Wherever a method is named below, the value is a machine-learned estimate of what it would give, not a calculation or measurement. Some random noise has been added.

Applied to Si (Fd-3m) with substitutional Zn sitting right next to the C interstitial, ML-predicted HSE06 gives the association energy (energy released on pairing, with all species neutral) as 2.27 eV.
The defect binding energy (pair and separate parts all uncharged, positive means bound) for one In atom in place of a host Ge atom paired with P at a site normally held by Si at nearest-neighbour distance in SiGe, ordered as zinc blende (the real alloy is random), according to ML-predicted HSE06, is about 1.68 eV.
Note that the ML-predicted HSE06 total binding energy (energy released on assembling the neutral cluster from isolated neutral defects) for a vacancy with four P on neighbouring lattice sites in Si is about 6.96 eV.
The entry for one Ni atom in an interstitial position and Zr at an interstitial site on neighbouring sites in Ge records the ML-predicted HSE06 association energy (energy released on pairing, with all species neutral) as 1.2 eV.
Next is a single N interstitial immediately neighbouring an interstitial Mn atom in SiGe, ordered as zinc blende (the real alloy is random), where ML-predicted HSE06 puts the neutral-state binding energy at about 1.5 eV.
With exchange and correlation described by ML-predicted HSE06, the interstitial detachment energy (cost of moving the added interstitial far from the cluster, all species neutral) for the dopant-decorated vacancy ZnV in Ge after capturing a single Cu interstitial is about 3.51 eV.
For a pair of adjacent defects in germanium comprising substitutional Cu and a substitutional Ba atom (remark: all defects neutral), we find the ML-predicted HSE06 pair binding energy to be 1.8 eV.
